SnSe (tin selenide) in Fm-3m, no. 225 by ML-r2SCAN, quasi-harmonic to first order => r²SCAN orientation-averaged coefficient of linear thermal expansion at room temperature 23.8 10⁻⁶/K
YSe (yttrium selenide) in Fm-3m, no. 225 by ML-r2SCAN+rVV10, quasi-harmonic to first order => r²SCAN orientation-averaged coefficient of linear thermal expansion at room temperature 13.3 10⁻⁶/K
Mn5Zn4O14 (manganese zinc oxide) in Cm, no. 8 by ML-r2SCAN, quasi-harmonic to first order => r²SCAN orientation-averaged coefficient of linear thermal expansion at room temperature 5.9 10⁻⁶/K
W2Ir21B6 (tungsten iridium boride) in Fm-3m, no. 225 by ML-r2SCAN => average linear thermal expansion coefficient at room temperature 6.5 10⁻⁶/K
GaVSe4 (gallium vanadium selenide) in Ccce, no. 68 by ML-r2SCAN, quasi-harmonic to first order => r²SCAN orientation-averaged coefficient of linear thermal expansion at room temperature 16.7 10⁻⁶/K
HfTi2Te (hafnium titanium telluride) in Pnma, no. 62 by ML-r2SCAN, quasi-harmonic to first order => r²SCAN orientation-averaged coefficient of linear thermal expansion at room temperature 9.9 10⁻⁶/K
TiOSe in P213, no. 198 by ML-r2SCAN => average linear thermal expansion coefficient at room temperature 9.2 10⁻⁶/K
Y21Al30Si14Ge15 in P21 by ML-r2SCAN, quasi-harmonic to first order => r²SCAN orientation-averaged coefficient of linear thermal expansion at room temperature 11.2 10⁻⁶/K